Mg2ZnP2 (space group #156), thulium substituting for zinc (TmZn) | ML-HSE06 (remark: further charges may be stable; 4f levels left out) | donor level (0/+) above E_v: 1.63 eV
U (space group R-3m) | ML-r2SCAN | G: 95 GPa
Hg2W5O16 (space group P2/c) | ML-HSE06 | predicted band-gap energy: 3.25 eV
Cd0.75Mg0.25S/In0.125Al0.875As0.8125P0.1875 on InP(001) | ML-HSE06 with spin–orbit coupling (remark: this method failed a lab check) | conduction band offset (In0.125Al0.875As0.8125P0.1875 relative to Cd0.75Mg0.25S): 0.46 eV